Machine-learning estimates, not calculations

SrMg(110)/CoGa3(001) interface | estimated r2SCAN+rVV10 | ideal work of separation: 2.1 J m-2